Surrogate-model predictions

When N on O's site next to P on Hf's site in polar orthorhombic HfO2 is calculated with surrogate HSE06, the stabilization energy of the pair in N_O(+1) + P_Hf(+1) → N_O–P_Hf(+2) is 1.21 eV. We ran ML-predicted HSE06 on a complex of substitutional Zr on the Ti sublattice and interstitial N in rutile TiO2 and found that its neutral-state association energy is 0.02 eV. We ran estimated HSE06 on the first-neighbour pair formed by substitutional Hf on the Zr site and substitutional S on the O site in m-ZrO2 and found that its binding energy in the neutral charge state is -0.03 eV. We ran estimated HSE06 on the C_O-Sb_Ge complex in quartz-type GeO2 and found that its complex binding energy for total charge +4 is -0.84 eV.